Learned estimates of DFT results for materials that may not exist

[ML-GW (G₀W₀@r2SCAN)] Cd2ZrF8 in I-42m: predicted band gap = 8.64 eV
[ML-r2SCAN+rVV10] Sr2GeSe4 in P2_1, (10-3) surface plane, from the bulk band edges: ionization potential = 4.93 eV
[ML-r²SCAN] Ba2GaHP4O14 in P-1, (001) surface plane: ionization potential = 6.99 eV
[ML-r2SCAN+rVV10] (CH4)8(CS2) in C2, (101) surface plane: surface energy = 0.13 J/m2